Neural-network predictions for materials that may not exist (not simulated directly):

ML-r2SCAN run on InCuPtS3 [P212121], (001) surface finished: ionisation energy = 5.33 eV
ML-r2SCAN+rVV10 with HSE06 band edges run on single-layer Bi2Te3/Cd(0001) interface (remark: this method failed a lab check) finished: electron barrier height = -0.80 eV
ML-r2SCAN run on a-Si22.7La7.4Al5.3O64.5 (remark: a learned potential made the glass) finished: static relative permittivity ε_r = 8.1
an ML model of the study of adsorption in HSE06 (starting from r2SCAN's structures) run on Al4Bi2O9 [P-3c1], (01-11)-oriented surface finished: F adsorption energy (HSE06) = 0.87 eV
ML-r2SCAN run on ZrPd2Si2 [I4/mmm] finished: ρ(300 K) = 15.2 μΩ·cm
ML-r2SCAN with HSE06 band edges run on MgRh/AlGaN2(0001) stack (remark: this method failed a lab check) finished: electron barrier height = 1.91 eV
ML-r2SCAN run on BaRh9Y2 [R-3m], (0001)-oriented surface finished: work function = 2.40 eV
an ML model of a dielectric-dependent hybrid + spin-orbit coupling run on Sr0.5Ca0.5TiO3/LaGa0.5Sc0.5O3 heterojunction, (001) orientation, at the in-plane lattice constant of LSAT (remark: this method failed a lab check) finished: valence band step from LaGa0.5Sc0.5O3 to Sr0.5Ca0.5TiO3 = 0.20 eV